Estimated by a model fitted to DFT

P6222 NbSi2(10-10)/P42/nmc Nb4O5(100) / estimated r2SCAN+rVV10 / work of separation: 4.19 J/m²
W(110) on CaTiO3(001) (orthorhombic perovskite structure) / estimated r2SCAN+rVV10 (remark: this method failed a lab check: a work of adhesion's change between two substrates) / work of separation: 1.9 J/m²
Fm-3m Pb(100) on I4/mcm Ba3SiO5(001) / estimated r2SCAN+rVV10 (remark: this method failed a lab check: work of separation) / work of separation: 0.74 J/m²
I-42d AgGaTe2(110)/P4mm BaTiO3(210) / estimated r2SCAN+rVV10 / work of separation: 0.84 J/m²
Fm-3m ThGe(100)/P63/mmc AuSn(0001) / estimated r2SCAN+rVV10 / work of separation: 2.17 J/m²
AlN(10−10) covered by CuZn(110) / estimated r2SCAN+rVV10 (remark: this method failed its lab check) / work of separation: 1.87 J/m²
Pm-3m ZrRh3(111)/P63/mmc MoTe2(0001) / estimated r2SCAN+rVV10 (remark: this method failed a lab check: work of separation) / work of separation: 1.66 J/m²
Pm-3m Sc3InN(100)/I41md NbAs(001) / estimated r2SCAN+rVV10 / work of separation: 2.98 J/m²
Fm-3m CoSi2(110) on Cmmm Ta5B6(010) / estimated r2SCAN+rVV10 / work of separation: 4.59 J/m²
Ta2O5(100) covered by Hf(0001) / estimated r2SCAN+rVV10 (remark: this method failed a lab check: a work of adhesion's change between two substrates) / work of separation: 2.95 J/m²
Im-3m K(110) on P-3m1 NiTe2(0001) / estimated r2SCAN+rVV10 / work of separation: 0.82 J/m²
P4/mbm Nb3Si2(100)/Cmcm InI(001) / estimated r2SCAN+rVV10 (remark: this method failed a lab check: work of separation) / work of separation: 1.63 J/m²
Pm-3m TbMg(111)/Pm-3m YMg(110) / estimated r2SCAN+rVV10 / work of separation: 1.76 J/m²
Cmcm Zr3AlN(001)/Pnma SrY2O4(100) / estimated r2SCAN+rVV10 (remark: this method failed a lab check: work of separation) / work of separation: 1.63 J/m²
Pm-3m YAg(111)/Fm-3m NbC(100) / estimated r2SCAN+rVV10 / work of separation: 2.08 J/m²
P63/mmc RhTe(10-10)/P6/mmm YSi2(10-10) / estimated r2SCAN+rVV10 / work of separation: 1.63 J/m²
P63/mmc Tm(10-11) on P4/mmm MnPt(110) / estimated r2SCAN+rVV10 / work of separation: 3.58 J/m²
I4/mcm Pt3Ge(101)/Fm-3m Al(110) / estimated r2SCAN+rVV10 / work of separation: 3.53 J/m²
P63/mmc TiSe(10-10) on P6/mmm ThNi2(0001) / estimated r2SCAN+rVV10 / work of separation: 2.57 J/m²
Fd-3m LuRh2(110)/Fm-3m TbTe(100) / estimated r2SCAN+rVV10 / work of separation: 2.19 J/m²
Pm-3n Nb3Sn(111)/P63/mmc Ho(0001) / estimated r2SCAN+rVV10 / work of separation: 3.19 J/m²
Pbcn W2C(111)/Cmcm ScGe(001) / estimated r2SCAN+rVV10 / work of separation: 3.27 J/m²
Fm-3m NaBr(100) on Fm-3m LiI(110) / estimated r2SCAN+rVV10 / work of separation: 0.24 J/m²
Fd-3m LuRh2(110) on P4/mmm MnIr(112) / estimated r2SCAN+rVV10 / work of separation: 4.58 J/m²
Pm-3m TaIr3(100) on P63/mmc Co(10-11) / estimated r2SCAN+rVV10 / work of separation: 5.16 J/m²
P63/mmc Ru(10-10)/P4/mmm PdHg(110) / estimated r2SCAN+rVV10 / work of separation: 3.04 J/m²
R-3m KErTe2(10-11)/Pnma BaI2(101) / estimated r2SCAN+rVV10 / work of separation: 0.48 J/m²
P213 PtAl(100)/P4/nmm ZrSiS(001) / estimated r2SCAN+rVV10 / work of separation: 1.32 J/m²
Fm-3m KF(100) on P2/c GdTaO4(001) / estimated r2SCAN+rVV10 / work of separation: 0.94 J/m²
R-3 CaMgC2O6(10-11)/Pmmn CrSBr(001) / estimated r2SCAN+rVV10 / work of separation: 0.24 J/m²
P4/mbm Hf3Ge2(110)/Cmcm Al2TiO5(010) / estimated r2SCAN+rVV10 (remark: this method failed a lab check: work of separation) / work of separation: 2.54 J/m²
Pnma Co2Si(001)/Pm-3n V3Ge(100) / estimated r2SCAN+rVV10 / work of separation: 4.41 J/m²